Wherever a method is named below, the value is a machine-learned estimate of what it would give, not a calculation or measurement. Some random noise has been added.

Within the ML-predicted DFT-r2SCAN approximation, the relaxed work of separation (impurity left on the energetically preferred surface) for Al(111) on HfC(110) with 5.5 P atoms per square nanometre between them (remark: not checked against measurements) takes the value 1.7 J m-2.
With the ML-predicted DFT-HSE06 functional, the attachment energy (one extra neutral interstitial joining a neutral cluster, positive if bound) for one vanadium atom in an interstitial position trapped by a vacant site bordered by two Be in substitutional positions in diamond-cubic Ge (Fd-3m) works out to about 2.6 eV.
Property: relaxed film-substrate work of separation; system: an overlayer of Li(110) on TaN-terminated Ta₂N(-12-11) with H at a dose of 1.4e15 cm^-2 at the buried interface (remark: this method has passed no lab check, and failed one on pairs that react); ML-predicted r2SCAN+rVV10 value: 2.2 J m-2.
Our ML-predicted DFT-r2SCAN estimate of the dopant segregation energy for the Bi_Si substitutional defect located at the Si(111)/Ga (α-gallium) boundary (remark: an idealized interface) is -1.9 eV.
We report the ML-predicted DFT-HSE06 pairing energy (neutral defects, energy released on pairing) for P on Ge's site next to Se on Ge's site in zinc-blende SiGe (F-43m, an ordered alloy) as about 0.52 eV.
The ML-predicted DFT-HSE06 functional places the pair binding energy (energy of the isolated neutral defects minus that of the neutral pair) for a pair of adjacent defects in 1L-MoSe₂ comprising C at a site normally held by Mo and an extra Ag atom on the monolayer at 1.82 eV.
